Machine-learning estimates, not calculations

P63/mmc Hf(10-10) on Fm-3m HgPo(110) / ML-estimated r2SCAN+rVV10 / work per unit area to separate the interface into two free surfaces: 2.79 J m-2
P-3m1 CaMg2N2(10-11) on I4/mcm KN3(112) / ML-estimated r2SCAN+rVV10 / work per unit area to separate the interface into two free surfaces: 0.49 J m-2
Rh(001) deposited on MgF2(100) / ML-estimated r2SCAN+rVV10 (remark: this method failed a lab check: a work of adhesion's change between two substrates) / reversible work per unit area to separate the interface into two free surfaces: 0.56 J m-2
Fm-3m YN(100) on P63mc AlN(10-10) / ML-estimated r2SCAN+rVV10 / work per unit area to separate the interface into two free surfaces: 1.71 J m-2
Fm-3m Rh(110) on Fd-3m LuRh2(111) / ML-estimated r2SCAN+rVV10 / work per unit area to separate the interface into two free surfaces: 4.33 J m-2
Pnma Sb2Se3(100)/Fm-3m LiBr(100) interface / ML-estimated r2SCAN+rVV10 / work per unit area to separate the interface into two free surfaces: 0.23 J m-2
P63/mmc PtSb(10-11) on Fm-3m YPo(100) / ML-estimated r2SCAN+rVV10 / work per unit area to separate the interface into two free surfaces: 1.97 J m-2
Pnnm NiSb2(010) on P42/mnm ZnF2(100) / ML-estimated r2SCAN+rVV10 (remark: this method failed a lab check: work of separation) / work per unit area to separate the interface into two free surfaces: 0.32 J m-2
Im-3m Na(110) on Cmc21 Si2N2O(110) / ML-estimated r2SCAN+rVV10 (remark: this method failed a lab check: work of separation) / work per unit area to separate the interface into two free surfaces: 1.52 J m-2
Fd-3m Bi2Ru2O7(110) on R-3 Mo3Te4(01-12) / ML-estimated r2SCAN+rVV10 / work per unit area to separate the interface into two free surfaces: 0.93 J m-2
Fm-3m TiN(100)/P-3m1 Co2AlSi2(11-20) interface / ML-estimated r2SCAN+rVV10 / work per unit area to separate the interface into two free surfaces: 1.77 J m-2
Cmcm VB(001)/Fddd TiSi2(001) interface / ML-estimated r2SCAN+rVV10 / work per unit area to separate the interface into two free surfaces: 4.77 J m-2